Estimated by a model fitted to DFT

Compound & Method & Remark & Work of separation [J/m^2] \\
\hline
Mg(0001) on TaN-ended TaN(0001) (ε-TaN structure) & ML-r²SCAN+rVV10 & this method has passed no lab check, and failed one on pairs that react & 2.8 \\
I4/m Ti$_5$Te$_4$(100) on Fm$\bar{3}$m DyH$_2$(110) & ML-r²SCAN+rVV10 & - & 1 \\